Estimates from a network trained on simulations for known or invented materials (not simulated directly).

According to ML-DFT-r2SCAN, the (100) surface of Sr4Sb2Po (I-42d) has an ionization energy of 3.90 eV.

At the ML-r2SCAN+rVV10 level, the (012) surface of Na3SbS3Se (P21/c) shows an ionization energy of 5.34 eV.

According to ML-r2SCAN+rVV10, the (11-1) surface of TiZrS4 (P2/c) has an ionization energy of 6.45 eV.

According to ML-r2SCAN+U, the (010) surface of C10H26Cu3N4O20 (P1) has an ionization energy of 6.14 eV.

According to ML-r2SCAN+rVV10, the (100) surface of C5H11GdO8 (P21/m) has an ionization energy of 6.48 eV.

At the ML-r2SCAN+rVV10 level, the (100) surface of BiAl8As7 (F-43m) shows an ionization energy of 5.31 eV.

According to ML-r2SCAN+rVV10, the (0001) surface of ZrK2O3 (P-3) has an ionization energy of 3.25 eV.

At the ML-DFT-r2SCAN level, the (30-2) surface of HgBe2Si3P6 (C2) shows an ionization energy of 5.59 eV.